A fitted model's guesses for known or invented materials

1. Ag4BaIn2Sn3 intermetallic (I4cm): ML-DFT-r2SCAN ΔH_f -0.21 eV/atom
2. a-SiO2/a-HfO2 interface with Mg–Eu oxide interlayer (cation ratio 75:25): ML-DFT-r2SCAN (remark: a learned potential made the glass; this method failed a lab check; the HfO2 is largely crystalline) threshold voltage shift -0.367 V
3. Dy3Si5Ge10Pd3 (I-42m): ML-DFT-r2SCAN resistivity ρ at 300 K 76 μΩ-cm
4. BP (001)/YPb3 interface: ML-r2SCAN with HSE06 band edges (remark: this method failed a lab check) n-type Schottky barrier 0.87 eV